These calculated values have been blurred a little, so none is exact

Crystal & System & Functional & Remark & Binding energy for Si_Hf(-2) + Ti_Hf(-2) → Si_Hf–Ti_Hf(-4) [eV] \\
\hline
monoclinic HfO2 & Si_Hf-Ti_Hf pair & approximate HSE06 & Si_Hf–Ti_Hf(-4) may not be converged; some electrons of Si_Hf(-2) may be the host's own & -0.41 \\